Predictions of a model fitted to DFT for possibly hypothetical materials (not first-principles results)

| Compound | Theory | Remark | Work of separation [J/m²] |
|---|---|---|---|
| Ag (100) (Fm-3m) on SnF4 (001) (I4/mmm), fit 2 | ML-r2SCAN+rVV10 | this method failed a lab check | 0.54 |
| C2/m Sr2Ru3O10(100) on P63/mmc Ru(10-10) | ML-r2SCAN+rVV10 | this method failed a lab check | 2.35 |
| MgF2 (110) (P4_2/mnm) on NbAu2 (10-10) (P6/mmm) | ML-r2SCAN+rVV10 | this method failed a lab check | 1.24 |
| YPt2 (110) (Fd-3m) on Bi2Te2Se (0001) (R-3m) | ML-r2SCAN+rVV10 | this method failed a lab check | 1.41 |
| Fm-3m Al(100) on P4/ncc Sr3SiO5(101) | ML-r2SCAN+rVV10 | this method failed a lab check | 1.32 |
| 4H SiC (0001)A on ZrO2 (111) (Fm-3m) | ML-r2SCAN+rVV10 | this method failed a lab check | 2.69 |
| TbHg (110) (Pm-3m) on ZnF2 (110) (P4_2/mnm) | ML-r2SCAN+rVV10 | this method failed a lab check | 1.87 |
| Hf (0001) (P6_3/mmc) on GeSb2Te4 (0001) (R-3m) | ML-r2SCAN+rVV10 | this method failed a lab check | 2.04 |
| CuCl (110) (F-43m) on CaTiO3 (001) (Pnma) | ML-r2SCAN+rVV10 | this method failed a lab check | 0.88 |
| CuAl2 (101) (I4/mcm) on BaTiO3 (11-20) (R3m) | ML-r2SCAN+rVV10 | this method failed a lab check | 1.46 |
| Fm-3m Pt(110) on P63/mmc MoS2(0001) | ML-r2SCAN+rVV10 | this method failed a lab check | 1.42 |
| ScAl3 (110) (Pm-3m) on NdZn (110) (Pm-3m) | ML-r2SCAN+rVV10 | this method failed a lab check | 2.39 |
| SrF2 (110) (Fm-3m) on SrTiO3 (100) (Pm-3m) | ML-r2SCAN+rVV10 | this method failed a lab check | 1.07 |
| SrTiN2 (001) (P4/nmm) on LaOS (201) (Cmce) | ML-r2SCAN+rVV10 | this method failed a lab check | 0.80 |
| NiSb2 (110) (Pnnm) on As2Te3 (201) (C2/m) | ML-r2SCAN+rVV10 | this method failed a lab check | 0.57 |
| C2/c LaNbO4(010) on P-1 CaGe2O5(100) | ML-r2SCAN+rVV10 | this method failed a lab check | 1.19 |
| PbTe (100) (Fm-3m) on TlInSe2 (100) (I4/mcm) | ML-r2SCAN+rVV10 | this method failed a lab check | 0.32 |
| 4H SiC (11-20) on Zn2V2O7 (110) (C2/m) | ML-r2SCAN+rVV10 | this method failed a lab check | 2.38 |
| GaAs (110) (F-43m) on Ca2AsI (0001) (R-3m) | ML-r2SCAN+rVV10 | this method failed a lab check | 0.19 |
| R-3m PdCoO2(01-12) on Imma MgB7(011) | ML-r2SCAN+rVV10 | this method failed a lab check | 2.63 |
| WC (10-10) (P-6m2) on SrS (100) (Fm-3m), fit 2 | ML-r2SCAN+rVV10 | this method failed a lab check | 0.72 |
| P-4m2 InGaP2(001) [zincblende (100)] on Fm-3m SnF3(100) | ML-r2SCAN+rVV10 | this method failed a lab check | 0.55 |
| B6O (10-11) (R-3m) on Ru (10-10) (P6_3/mmc) | ML-r2SCAN+rVV10 | this method failed a lab check | 4.15 |
| MgBr2 (0001) (P-3m1) on PtAs2O6 (010) (Pmna) | ML-r2SCAN+rVV10 | this method failed a lab check | 0.15 |
| CaMg2Sb2 (10-11) (P-3m1) on RbTbSe2 (10-14) (R-3m) | ML-r2SCAN+rVV10 | this method failed a lab check | 0.67 |
| Pm-3m HoRh(110) on Fm-3m NaCl(100) | ML-r2SCAN+rVV10 | this method failed a lab check | 0.49 |
| BaAl2Te4 (100) (P4/nbm) on Bi2Te3 (0001) (R-3m) | ML-r2SCAN+rVV10 | this method failed a lab check | 0.21 |
| La2O3 (0001) (P-3m1) on NiS (0001)A (P6_3mc) [4H polytype] | ML-r2SCAN+rVV10 | this method failed a lab check | 1.06 |
| In4Te3 (010) (Pnnm) on K2S (110) (Fm-3m) | ML-r2SCAN+rVV10 | this method failed a lab check | 0.46 |
| W (111) (Im-3m) on ThTe (110) (Pm-3m) | ML-r2SCAN+rVV10 | this method failed a lab check | 3.10 |
| Ti2AlN (0001) (P6_3/mmc) on SnWO4 (010) (Pnna) | ML-r2SCAN+rVV10 | this method failed a lab check | 2.30 |
| Fm-3m TbAs(100) on Fm-3m Cu(111), fit 4 | ML-r2SCAN+rVV10 | this method failed a lab check | 1.88 |